Q: What does ML-r2SCAN+rVV10 give for the graphite–monolayer SnSe interface?
A: The unrelaxed work of separation W$_{sep}$ is 0.3 J/m².

Task: estimate the ML-r²SCAN result for the (111) face of Y$_2$Ir$_6$Si [Fm$\bar{3}$m].
Answer: surface formation energy 2.2 J/m²

Q: What does ML-r2SCAN and r2SCAN+rVV10 give for Al7In4GaAs12 [Cc]?
A: The ε(0) is 12.

Q: What does ML-r²SCAN give for a neutral In vacancy defect in Ti$_2$Pd$_3$In [P$\bar{3}$m1] (in the indium-rich limit)?
A: The formation enthalpy is 2.1 eV.

Task: estimate the ML-r²SCAN result for Co$_6$ZnGe$_5$ [P$\bar{3}$m1].
Answer: bulk modulus 182 GPa

Task: estimate the ML-r²SCAN result for the (100) face of CdZn$_7$S$_8$ [F$\bar{4}$3m] (from the bulk band edges).
Answer: VBM depth below vacuum 5.8 eV

Q: What does ML-r²SCAN give for the (211) surface of Zr5Ge3 [I4/mcm]?
A: The surface formation energy is 1.8 J/m².

Q: What does ML-r2SCAN+U+rVV10 and HSE06 give for rhombohedral TlFeO(CO3) [R3m, #160]?
A: The ε(0) is 16.

Task: estimate the ML-r2SCAN+rVV10 result for 2L-SiP (remark: this method failed a lab check).
Answer: work of separation 0.25 J/m²

Q: What does ML-r²SCAN give for amorphous Sn51Ga34S9Cu6 oxide (remark: a learned potential made the glass)?
A: The static k value is 13.

Q: What does ML-r²SCAN give for a neutral Ge vacancy in Pt4GaAlGe2 [Pm] (Ge-rich)?
A: The formation enthalpy is 1.6 eV.

Q: What does ML-r²SCAN give for Sb$_{24}$Ga$_{28}$Se$_{48}$ glass (remark: a learned potential made the glass)?
A: The static k value is 19.

Task: estimate the ML-r2SCAN+rVV10 result for N-terminated Ta$_2$N(0001) with a Pb(111) overlayer (remark: this method failed a lab check).
Answer: work of separation 0.8 J/m²

Q: What does ML-DD-RSH-CAM give for S on As's site in SiAs2 [Pbam] (remark: further charges may be stable)?
A: The (0/-) defect level above the top of the valence band is 1.5 eV.

Q: What does ML-r2SCAN+U give for Li$_2$Y$_4$MnSi$_3$Ni$_2$O$_{14}$ [C2/m]?
A: The bulk modulus is 144 GPa.

Q: What does ML-r2SCAN+rVV10 give for K3LaSi12Pd5 [P4/mmm]?
A: The formation energy is -0.3 eV atom⁻¹.

Q: What does ML-r²SCAN give for Ta$_2$Nb$_5$Ga$_3$Ni$_9$Mo$_2$ [P$\bar{3}$m1]?
A: The shear modulus G is 82 GPa.

Q: What does an ML model of a dielectric-dependent hybrid+SOC give for the BiAlO$_3$–Sr$_{0.5}$Ba$_{0.5}$TiO$_3$ heterointerface, coherently strained to (001)-oriented Na$_{0.5}$Ag$_{0.5}$SbO$_3$ (remark: this method failed a lab check)?
A: The valence band offset (BiAlO$_3$ relative to Ba$_{0.5}$Sr$_{0.5}$TiO$_3$) is 0.4 eV.

Task: estimate the ML-r2SCAN+rVV10 with HSE06 band edges result for a SrRuO$_3$(010) (Pnma)/C(100) (Fd$\bar{3}$m) Schottky contact, fit 3 (remark: this method failed a lab check).
Answer: E$_c$ − E$_F$ at the interface 4.5 eV

Task: estimate the ML-HSE06 result for Na$_2$CuW$_3$O$_8$ [P2$_1$].
Answer: ε(0) 14

Task: estimate the ML-r²SCAN result for 58.7B$_2$O$_3$-22.2SiO$_2$-19BaO glass (mol%) (remark: a learned potential made the glass).
Answer: static k value 5.4

Q: What does ML-r²SCAN give for the (110) face of Ra$_2$BiO$_4$ [Imma]?
A: The WF is 3.3 eV.

Q: What does ML-r2SCAN+rVV10 give for B-terminated TaB$_2$(0001) with a Rh(111) overlayer (remark: this method failed a lab check)?
A: The work of separation is 4.5 J/m².

Q: What does ML-r²SCAN give for a neutral Te vacancy defect in SiLi$_2$Te$_4$ [Fd$\bar{3}$m] (in the tellurium-rich limit)?
A: The formation enthalpy is 0.4 eV.